Surrogate-model predictions for known or invented materials.

Ga3AsSe3 (Pmn21) was studied in ML-r2SCAN, where its dimensionless Fröhlich hole–phonon coupling constant equals 0.9.

DyYO3 (C2) was studied in ML-r2SCAN, where its dimensionless Fröhlich hole–phonon coupling constant equals 6.